{"compound": "CuGeAs2 (001)", "space_group": "I-42d", "method": "ML-r²SCAN", "surface energy σ [J m-2]": 0.71}
{"compound": "magnesium rhenium nitride (MgReN3)", "space_group": "Ama2", "method": "ML-r²SCAN", "bulk elastic modulus [GPa]": 50.1}
{"compound": "orthorhombic strontium hafnium oxide", "space_group": "Pnma", "system": "Hf–Sr antisite pair, charge: 0", "method": "ML-r²SCAN", "antisite pair formation energy (nearby sites) [eV]": 4.48}
{"compound": "amorphous SiO2/HfO2 with a mixed-oxide dipole layer (75% Li, 25% Pb)", "method": "ML-r²SCAN", "remark": "a learned potential made the glass; this method failed a lab check; the HfO2 is largely crystalline", "ΔV_th [V]": -0.993}
{"compound": "krautite (MnHAsO4·H2O)", "method": "ML-r²SCAN+U+rVV10", "m_e* [mₑ]": 0.48}
{"compound": "niobium boride (Nb2B3)", "space_group": "Cmcm", "system": "neutral V_{B}, B-rich", "method": "ML-r²SCAN", "E_f [eV]": 1.00}
{"compound": "BaMnAs4O12", "space_group": "P-31m", "method": "ML-r²SCAN+U", "E_f [eV atom⁻¹]": -1.85}
{"compound": "hafnium iron carbide (Hf2Fe2C3)", "space_group": "C2/m", "system": "(20-1) surface", "method": "ML-r²SCAN+rVV10", "surface energy σ [J m-2]": 2.50}
{"compound": "francium protactinium sulfide (Fr3PaS4)", "space_group": "Cmmm", "method": "ML-HSE06", "predicted electronic band gap [eV]": 2.39}
{"compound": "KSr13P6RhBr3Cl9 (110)", "space_group": "P-4m2", "method": "ML-r²SCAN+rVV10", "surface energy σ [J m-2]": 0.49}
{"compound": "face-centered cubic platinum", "system": "Ca at infinite dilution", "method": "ML-r²SCAN", "enthalpy of solution from the pure element [eV]": -2.30}
{"compound": "SrAuBi", "space_group": "P63mc", "method": "ML-r²SCAN", "average linear thermal expansivity at T = 300 K [×10⁻⁶ K⁻¹]": 17.5}
{"compound": "Ga4Sb2O9", "space_group": "Pbam", "method": "ML-r²SCAN", "static dielectric constant": 13.7}
{"compound": "zinc rhodium titanium oxide (Zn3Rh2TiO8)", "space_group": "C2/m", "system": "interstitial Rh diffusion, ion charge: 2, path: the easiest", "method": "ML-r²SCAN on a learned potential's paths", "activation barrier for hopping [eV]": 0.72}
{"compound": "Fe-Pd-Rh compound Fe6PdRh8", "space_group": "I4/mmm", "method": "ML-GGA-PBEsol", "predicted electronic band gap [eV]": 0.00}
{"compound": "tetragonal InGaP2(112) [zincblende (110)]/trigonal Ti2O(0001) interface", "method": "ML-r²SCAN+rVV10", "remark": "this method failed a lab check", "work of separation [J m-2]": 3.20}